W₂C(010) on top of TiO₂(100) (P4₂/mnm)
functional: ML-r2SCAN+rVV10
minimum interfacial distance: 1.95 Å

Be5CaS6 (space group C2/m), at 300 K
functional: ML-r2SCAN+rVV10
κL,c: 8.4 W m-1 K-1

sodium platinum indium oxide Na₃PtIn₃O₈ (space group R3̄m)
functional: ML-r2SCAN + SOC
k-linear conduction-band spin-splitting coefficient: 0.0000 eV Å

LaZrScTiPo₆ (space group Pm)
functional: ML-r2SCAN+rVV10
solar absorptance of an opaque sample: 59.9 %